# Properties predicted by machine learning for possibly hypothetical materials

* tetragonal TbLiS$_{2}$ in P-42$_{1}$m, tetragonal: ML-r2SCAN+rVV10 zero-point energy (ZPE) 38.9 meV/atom
* Ni2HfSb in P63/mmc: ML-DFT-r2SCAN zero-point energy (ZPE) 27.6 meV/atom
* Al2MgO6 in P-31m: ML-DFT-r2SCAN zero-point energy (ZPE) 87 meV/atom
* orthorhombic Ba$_{2}$GeSe$_{4}$ in Ama2, orthorhombic: ML-DFT-r2SCAN zero-point energy (ZPE) 22.7 meV/atom
* Dy2(TeO3)3 in P-1: ML-DFT-r2SCAN zero-point energy (ZPE) 61.0 meV/atom
* monoclinic CeHfCuN$_{3}$ in C2/c, monoclinic: ML-DFT-r2SCAN zero-point energy (ZPE) 56.7 meV/atom
* rhombohedral V$_{3}$In$_{2}$CoPtO$_{11}$ in R3, rhombohedral: ML-r2SCAN+U zero-point energy (ZPE) 67.3 meV/atom
* LiGaTeS in I212121: ML-r2SCAN+rVV10 zero-point energy (ZPE) 38.0 meV/atom
* Al6Zn2CdS12 in C2/m: ML-DFT-r2SCAN zero-point energy (ZPE) 47.4 meV/atom
* hexagonal K$_{2}$MnF$_{6}$: ML-r2SCAN+U zero-point energy (ZPE) 50.5 meV/atom
* trigonal BAsO$_{4}$ in P3$_{1}$21, trigonal: ML-DFT-r2SCAN zero-point energy (ZPE) 103 meV/atom
* tetragonal YLuOS$_{2}$ in P4/nmm, tetragonal: ML-r2SCAN+rVV10 zero-point energy (ZPE) 43.9 meV/atom